trigonal MgCl₂ (0001) on hexagonal BaNiO₃ (11-20) | ML-r2SCAN+rVV10 (remark: this method failed a lab check) | ideal work of separation (W_sep): 0.3 J m-2
tetragonal TeO₂ (101) on tetragonal BPO₄ (100) | ML-r2SCAN+rVV10 (remark: this method failed a lab check) | ideal work of separation (W_sep): 0.4 J m-2
tetragonal BaTiO₃ (100) on cubic IrSb₃ (110) | ML-r2SCAN+rVV10 (remark: this method failed a lab check) | ideal work of separation (W_sep): 0.9 J m-2
cubic Pd (100) on orthorhombic Zn₂SnO₄ (101) [spinel (111)] | ML-r2SCAN+rVV10 (remark: this method failed a lab check) | ideal work of separation (W_sep): 1.8 J m-2
rhombohedral Sr₂NBr (10-14) on orthorhombic BaCu₂S₂ (100) | ML-r2SCAN+rVV10 (remark: this method failed a lab check) | ideal work of separation (W_sep): 1.3 J m-2
hexagonal CdS (10-10) on W (110) (Im-3m) | ML-r2SCAN+rVV10 (remark: this method failed a lab check) | ideal work of separation (W_sep): 2.3 J m-2
cubic ScNi₂ (111) on trigonal Si₃N₄ (10-10) | ML-r2SCAN+rVV10 (remark: this method failed a lab check) | ideal work of separation (W_sep): 3.7 J m-2
cubic Li₃Sb (111) on cubic HfO₂ (110), lattice match 2 | ML-r2SCAN+rVV10 (remark: this method failed a lab check) | ideal work of separation (W_sep): 1.4 J m-2
tetragonal HfH₂ (112) on tetragonal Zr₉S₂ (110) | ML-r2SCAN+rVV10 (remark: this method failed a lab check) | ideal work of separation (W_sep): 3.1 J m-2
trigonal Si₃N₄ (10-10) on orthorhombic NdGaO₃ (100) | ML-r2SCAN+rVV10 (remark: this method failed a lab check) | ideal work of separation (W_sep): 3.3 J m-2
monoclinic La₂Si₂O₇ (011) on tetragonal HgI₂ (001) | ML-r2SCAN+rVV10 (remark: this method failed a lab check) | ideal work of separation (W_sep): 0.3 J m-2
trigonal SrMg₂Bi₂ (0001) on cubic LiF (100) | ML-r2SCAN+rVV10 (remark: this method failed a lab check) | ideal work of separation (W_sep): 0.4 J m-2
tetragonal CdSiAs₂ (101) on tetragonal Pt₃Ge (101) | ML-r2SCAN+rVV10 (remark: this method failed a lab check) | ideal work of separation (W_sep): 1.9 J m-2
cubic Al (111) on tetragonal Ca₂ZnN₂ (001) | ML-r2SCAN+rVV10 (remark: this method failed a lab check) | ideal work of separation (W_sep): 1.2 J m-2
cubic YSb (100) on cubic BaF₂ (111), lattice match 2 | ML-r2SCAN+rVV10 (remark: this method failed a lab check) | ideal work of separation (W_sep): 0.7 J m-2
orthorhombic SnS (100) on rhombohedral NaErS₂ (10-14) | ML-r2SCAN+rVV10 (remark: this method failed a lab check) | ideal work of separation (W_sep): 0.5 J m-2